Output of a DFT surrogate for known or invented materials (not simulated directly)

Compound  Theory  Unrelaxed work of adhesion [J/m²]
Cd (10-10)/single-layer SnS2 contact  ML-r2SCAN+rVV10  0.50
NbS2/single-layer ZrSe2 contact  ML-r2SCAN+rVV10  0.27